Estimates, from a fitted model

# ML-estimated volume per atom [Å^3]; ML-estimated thermal conductivity [W/(m K)]; ML-estimated bulk modulus K [GPa]
TiPH₉Sn₂N₂O₅ 11.10, 1.2, 24.3
Al₁₄K₃Mg₂₀ 22.4, 25, 45.4
Ce₂AuN 21.1, 9, 88
NaMn₃As₃O₁₂ (C2/c) 12.79, 2.9, 77
LaO₁₃ 15.19, 1.5, 20.1
NiHgAs 17.51, 18, 93
EuTl 31.0, 17, 32.9
NaCeNiWO6 11.86, 2.4, 135